Crystal, Space group, Case, Functional, Remark, Charge-state +1 formation energy (EF at the VB maximum) [eV]
La2O2Se, "P6_3/mmc, no. 194", "H at an interstitial site (H_i), Δμ at the growth limit of lowest defect ΔHf", ML-r2SCAN with HSE06 band edges, further charges may be stable, -0.26